ML-r2SCAN+rVV10 gives the (100) surface of Sc2Si2O7 [P21/m] an ionisation energy of 7.8 eV.

ML-r2SCAN+rVV10 gives glassy lutetium hafnium oxide (Lu0.83Hf0.17O1.585) (remark: a learned potential made the glass) a formation energy of -3.7 eV/atom.

ML-r2SCAN+rVV10 predicts that the (120) surface of Al5Ge4Ir15 [P4/m] has a surface energy of 2.3 J/m^2.

ML-r2SCAN+rVV10 gives the (100) surface of tetragonal Pt7Te2 [P4/mmm, No. 123] an E_vac − EF of 4.8 eV.